Surrogate-model predictions for possibly hypothetical materials (not first-principles results).

When substitutional Nb on the Th site (Nb_{Th}) in β-thorium tetrachloride is calculated with ML-r2SCAN+rVV10 with HSE06 band edges (remark: further charges may be stable), the charge-state transition level (1+/0) referenced to the VBM is 2.09 eV.
We ran ML-HSE06 on substitutional F on the O site (F_{O}) in orthorhombic inverse perovskite Ca3SiO (space group Pnma) (remark: further charges may be stable) and found that its charge-state transition level (1+/0) referenced to the VBM is 0.59 eV.
We ran ML-r2SCAN+rVV10 with HSE06 band edges on substitutional Rh on the Sb site (Rh_{Sb}) in cesium monoantimonide (space group P21/c) (remark: further charges may be stable) and found that its charge-state transition level (1+/0) referenced to the VBM is 0.17 eV.
We ran ML-HSE06 on substitutional Fe on the Zn site (Fe_{Zn}) in ordered Cd0.2Zn0.8Se (space group I-4m2) (remark: further charges may be stable) and found that its charge-state transition level (1+/0) referenced to the VBM is 0.37 eV.
When substitutional Al on the Mg site (Al_{Mg}) in Zn2CdMgTe4 (space group I-42m) is calculated with ML-r2SCAN+rVV10 with HSE06 band edges (remark: further charges may be stable), the charge-state transition level (1+/0) referenced to the VBM is 2.24 eV.
We ran ML-r2SCAN with HSE06 band edges on the Zr self-interstitial (Zr_{i}) in Zr2SiN4 (space group Cmce) (remark: further charges may be stable) and found that its charge-state transition level (1+/0) referenced to the VBM is 1.40 eV.
We ran ML-HSE06 on antisite Sb on the Sn sublattice (Sb_{Sn}) in zinc tin antimonide (space group I-42d) (remark: further charges may be stable) and found that its charge-state transition level (1+/0) referenced to the VBM is 0.50 eV.
When substitutional Ba on the Cs site (Ba_{Cs}) in AgCsO (space group I4/mmm) is calculated with ML-r2SCAN+rVV10 with HSE06 band edges (remark: further charges may be stable), the charge-state transition level (1+/0) referenced to the VBM is 2.61 eV.
We ran ML-r2SCAN with HSE06 band edges on substitutional Cl on the O site (Cl_{O}) in W2Sr3O9 (space group C2/c) (remark: further charges may be stable) and found that its charge-state transition level (1+/0) referenced to the VBM is 3.58 eV.
We ran ML-r2SCAN with HSE06 band edges on substitutional C on the O site (C_{O}) in pyrite-type zinc peroxide (remark: further charges may be stable) and found that its charge-state transition level (1+/0) referenced to the VBM is 1.20 eV.
When substitutional Se on the As site (Se_{As}) in SnMgAs2 (space group I-42d) is calculated with ML-r2SCAN+rVV10 with HSE06 band edges (remark: further charges may be stable), the charge-state transition level (1+/0) referenced to the VBM is 1.15 eV.
We ran ML-r2SCAN with HSE06 band edges on Ho on Sn's site in TiSnO4 (space group Cm) (remark: further charges may be stable; 4f levels left out) and found that its charge-state transition level (1+/0) referenced to the VBM is 0.29 eV.
We ran ML-r2SCAN+rVV10 with HSE06 band edges on antisite Ce on the U sublattice (Ce_{U}) in U2CeRb3Te6 (space group C2/m) (remark: further charges may be stable) and found that its charge-state transition level (1+/0) referenced to the VBM is 0.49 eV.
We ran ML-HSE06 on substitutional N on the O site (N_{O}) in bismuth oxide (space group Pccn) (remark: further charges may be stable) and found that its charge-state transition level (1+/0) referenced to the VBM is 0.97 eV.
We ran ML-r2SCAN with HSE06 band edges on a H interstitial defect (H_{i}) in CuLaO2 (space group P63/mmc) (remark: further charges may be stable) and found that its charge-state transition level (1+/0) referenced to the VBM is 1.86 eV.
We ran ML-HSE06 on interstitial H in HgCdTe2 (space group P-4m2) (remark: further charges may be stable) and found that its charge-state transition level (1+/0) referenced to the VBM is 0.73 eV.
When substitutional Si on the Al site (Si_{Al}) in 2H-silver aluminate is calculated with ML-DD-RSH-CAM (remark: further charges may be stable), the charge-state transition level (1+/0) referenced to the VBM is 3.45 eV.
When substitutional In on the Cd site (In_{Cd}) in ordered Mg0.5Cd0.5Se (space group P-4m2) is calculated with ML-DD-RSH-CAM (remark: further charges may be stable), the charge-state transition level (1+/0) referenced to the VBM is 3.11 eV.
When N on O's site in SrYMgTaO6 (space group Pc) is calculated with ML-r2SCAN with HSE06 band edges (remark: further charges may be stable), the charge-state transition level (1+/0) referenced to the VBM is 1.85 eV.
When substitutional Tl on the Ca site (Tl_{Ca}) in TiZrCa2Si2O10 (space group P-1) is calculated with ML-HSE06 (remark: further charges may be stable), the charge-state transition level (1+/0) referenced to the VBM is 2.62 eV.
When interstitial Sr in Sr3V2S8 (space group R-3m) is calculated with ML-HSE06 (remark: further charges may be stable), the charge-state transition level (1+/0) referenced to the VBM is 2.03 eV.
When substitutional Li on the Cd site (Li_{Cd}) in ordered Cd0.5Zn0.5Se (space group Pmn21) is calculated with ML-HSE06 (remark: further charges may be stable), the charge-state transition level (1+/0) referenced to the VBM is 0.01 eV.
When substitutional O on the Sb site (O_{Sb}) in GaMg2SbN4 (space group Pmn21) is calculated with ML-HSE06 (remark: further charges may be stable), the charge-state transition level (1+/0) referenced to the VBM is 1.53 eV.
We ran ML-DD-RSH-CAM on a Li vacancy defect (Va_{Li}) in VAlYLiN4 (space group I-4) (remark: further charges may be stable) and found that its charge-state transition level (1+/0) referenced to the VBM is 0.46 eV.
When an As vacancy defect (Vac_{As}) in Zn2Ba2As3 (space group C2/m) is calculated with ML-r2SCAN with HSE06 band edges (remark: further charges may be stable), the charge-state transition level (1+/0) referenced to the VBM is 0.49 eV.
We ran ML-r2SCAN+rVV10 with HSE06 band edges on substitutional I on the Te site (I_{Te}) in Nb2SiTe4 (space group P21/c) (remark: further charges may be stable) and found that its charge-state transition level (1+/0) referenced to the VBM is 0.28 eV.
When Zr on Er's site in Cs2NaErCl6 (space group Fm-3m) is calculated with ML-HSE06 (remark: further charges may be stable; 4f levels left out), the charge-state transition level (1+/0) referenced to the VBM is 4.13 eV.
When substitutional Cr on the Ta site (Cr_{Ta}) in TaLaCa2O6 (space group Pc) is calculated with ML-HSE06 (remark: further charges may be stable), the charge-state transition level (1+/0) referenced to the VBM is 1.02 eV.
When substitutional Nb on the Ti site (Nb_{Ti}) in titanium dioxide (space group P21/c) is calculated with ML-HSE06 (remark: further charges may be stable), the charge-state transition level (1+/0) referenced to the VBM is 3.30 eV.
When substitutional Al on the Si site (Al_{Si}) in Ga3Sr3SbSi2O14 (space group P321) is calculated with ML-HSE06 (remark: further charges may be stable), the charge-state transition level (1+/0) referenced to the VBM is 0.58 eV.
We ran ML-HSE06 on substitutional F on the S site (F_{S}) in hafnium trisulfide (space group P21/m) (remark: further charges may be stable) and found that its charge-state transition level (1+/0) referenced to the VBM is 1.89 eV.
When substitutional Nb on the W site (Nb_{W}) in W2Cs6O9 (space group I4/m) is calculated with ML-HSE06 (remark: further charges may be stable), the charge-state transition level (1+/0) referenced to the VBM is 0.83 eV.